{"compound": "Fe₂Co", "space_group": "I4/mmm", "system": "(101) surface", "method": "ML-GGA-PBEsol", "work function φ [eV]": 4.2}
{"compound": "In₂W₆N₉", "space_group": "P-62m", "system": "(10-10) surface", "method": "ML-r²SCAN", "work function φ [eV]": 4.5}